Surrogate-model predictions

Calculations on Cu3Au(111) deposited on NbC(001) with surrogate r2SCAN+rVV10 (remark: this method has passed no lab check, and failed one on pairs that react) yield a work of separation (WoS) of 2.14 J/m2. Calculations on the YB12(110)/ZnSnF6(01-12) interface with surrogate r2SCAN+rVV10 (remark: this method failed a lab check: work of separation) yield a work of interfacial separation of 1.12 J/m2. Calculations on C2/c Cu6Sn5(110) on Fm-3m NbN(100) with surrogate r2SCAN+rVV10 yield a work of interfacial separation of 1.4 J/m2. With surrogate r2SCAN+rVV10, we obtain for the Rh2P(111)/SiGe(110) interface (remark: this method failed a lab check: work of separation) a work of interfacial separation of 2.53 J/m2. With surrogate r2SCAN+rVV10, we obtain for the CuAlS2(101)/SrO(100) interface a work of interfacial separation of 0.56 J/m2. Calculations on the TiSe2(0001)/CuCrO2(1-102) interface with surrogate r2SCAN+rVV10 (remark: this method failed a lab check: work of separation) yield a work of interfacial separation of 0.56 J/m2. Calculations on the PtCoO2(11-20)/InPS4(100) interface with surrogate r2SCAN+rVV10 (remark: this method failed a lab check: work of separation) yield a work of interfacial separation of 0.86 J/m2. With surrogate r2SCAN+rVV10, we obtain for Pm-3n Nb3Sn(110) on R-3m B(01-12) (remark: this method failed a lab check: work of separation) a work of interfacial separation of 4.48 J/m2. Calculations on the RuB2(001)/Ca4As2O(001) interface with surrogate r2SCAN+rVV10 (remark: this method failed a lab check: work of separation) yield a work of interfacial separation of 2.68 J/m2. With surrogate r2SCAN+rVV10, we obtain for the SiO2(100) (P41212)/RuGe(110) interface a work of interfacial separation of 2.04 J/m2. With surrogate r2SCAN+rVV10, we obtain for the Ca4Al6O13(100)/CdZnTe2(001) [zincblende (100)] interface a work of interfacial separation of 0.71 J/m2. Calculations on Sc(0001) on PbWO4(001) (scheelite structure) with surrogate r2SCAN+rVV10 (remark: this method failed a lab check: a work of adhesion's change between two substrates) yield a work of separation (WoS) of 2.69 J/m2. With surrogate r2SCAN+rVV10, we obtain for the ThNi2(10-11)/Bi(0001) interface a work of interfacial separation of 1.38 J/m2. With surrogate r2SCAN+rVV10, we obtain for P63/mmc Cr2AlC(0001) on I4/m CsAgO(101) (remark: this method failed a lab check: work of separation) a work of interfacial separation of 0.9 J/m2. With surrogate r2SCAN+rVV10, we obtain for the CrB4(001)/NaI(100) interface (remark: this method failed a lab check: work of separation) a work of interfacial separation of 0.57 J/m2. Calculations on the Pt(100)/MoB(001) interface with surrogate r2SCAN+rVV10 yield a work of interfacial separation of 4.84 J/m2. Calculations on the ThNi2(10-10)/Ir(100) interface with surrogate r2SCAN+rVV10 yield a work of interfacial separation of 5.17 J/m2. Calculations on the ZrB2(10-11)/PbSe(100) interface with surrogate r2SCAN+rVV10 (remark: this method failed a lab check: work of separation) yield a work of interfacial separation of 1.58 J/m2. With surrogate r2SCAN+rVV10, we obtain for the Mo(110)/triclinic HfZrO4(001) [baddeleyite (001)] interface (remark: this method failed a lab check: work of separation) a work of interfacial separation of 2.18 J/m2. Calculations on the Sr2ZnN2(001)/CaZnF4(112) interface with surrogate r2SCAN+rVV10 yield a work of interfacial separation of 0.7 J/m2. Calculations on Ni(111) deposited on K-ended KMgF3(001) with surrogate r2SCAN+rVV10 (remark: this method failed a lab check: a work of adhesion's change between two substrates) yield a work of separation (WoS) of 0.33 J/m2. With surrogate r2SCAN+rVV10, we obtain for the HoHg(110)/ZrW2(100) interface a work of interfacial separation of 3.27 J/m2. Calculations on Cu(001) deposited on CeO2(111) with surrogate r2SCAN+rVV10 (remark: this method failed a lab check: a work of adhesion's change between two substrates) yield a work of separation (WoS) of 1.46 J/m2. With surrogate r2SCAN+rVV10, we obtain for the CuAl2(110)/Ca4P2O(101) interface (remark: this method failed a lab check: work of separation) a work of interfacial separation of 1.4 J/m2. Calculations on F-43m NbRuSb(100) on F-43m CuI(100) with surrogate r2SCAN+rVV10 yield a work of interfacial separation of 1.2 J/m2. Calculations on the Rh(100)/SiGe(110) interface with surrogate r2SCAN+rVV10 (remark: this method failed a lab check: work of separation) yield a work of interfacial separation of 4.88 J/m2. With surrogate r2SCAN+rVV10, we obtain for TiN(001) on BaWO4(001) (scheelite structure) (remark: this method failed a lab check: a work of adhesion's change between two substrates) a work of separation (WoS) of 0.78 J/m2. Calculations on the ZrNi3(10-11)/ScB2(0001) interface with surrogate r2SCAN+rVV10 yield a work of interfacial separation of 5.71 J/m2. With surrogate r2SCAN+rVV10, we obtain for the AlF3(01-12)/Zr3GeO8(001) interface a work of interfacial separation of 1.43 J/m2. Calculations on the ErMg(100)/HfMo2(100) interface with surrogate r2SCAN+rVV10 yield a work of interfacial separation of 4.05 J/m2. With surrogate r2SCAN+rVV10, we obtain for the β-Co(100)/Rb2CaH4(001) interface (remark: this method failed a lab check: work of separation) a work of interfacial separation of 0.66 J/m2. Calculations on Pm-3m NdB6(111) on P-3m1 Sc2C(0001) with surrogate r2SCAN+rVV10 yield a work of interfacial separation of 2.76 J/m2.